Approximate values from a learned model (not calculations).

HgZnCl₄ [I222, No. 23] / ML-r2SCAN+rVV10 / effective mass of electrons 0.50 m_e
Y₂Zn₃AgCF₁₀ [C2/m, No. 12] / ML-r2SCAN / effective mass of electrons 3.1 m_e
C7H4NBr2 [P21/m] / ML-r2SCAN+rVV10 / effective mass of electrons 3.7 m_e
BaRhTeO6 [P312] / ML-r2SCAN / effective mass of electrons 10.0 m_e
SrHgGeSe4 [Ama2] / ML-r2SCAN+rVV10 / effective mass of electrons 0.43 m_e
AgScHgS₃ [Pnma, No. 62] / ML-r2SCAN / effective mass of electrons 0.66 m_e
AgCrBr₄ [P2/m, No. 10] / ML-r2SCAN+U+rVV10 / effective mass of electrons 2.59 m_e
Y3SbRu4O14 [C2/m] / ML-r2SCAN / effective mass of electrons 2.9 m_e
C3H10IN3S [P-1] / ML-r2SCAN+rVV10 / effective mass of electrons 3.6 m_e
SnMnTlO₆ [P4₂nm, No. 102] / ML-r2SCAN+U / effective mass of electrons 0.75 m_e
Na₂Sc₂HfSe₆ [C2/m, No. 12] / ML-r2SCAN / effective mass of electrons 0.73 m_e
K₆MgTcI₈Cl₄ [P2/m, No. 10] / ML-r2SCAN+rVV10 / effective mass of electrons 12.7 m_e
CuBi₂BrF₂ [P1̄, No. 2] / ML-r2SCAN+rVV10 / effective mass of electrons 0.51 m_e
C12H12ZnO6 [C2/c] / ML-r2SCAN+rVV10 / effective mass of electrons 5.8 m_e
CeYH₂Br₄ [P6̄m2, No. 187] / ML-r2SCAN+rVV10 / effective mass of electrons 33 m_e
LaInO3 [P-1] / ML-r2SCAN+rVV10 / effective mass of electrons 0.45 m_e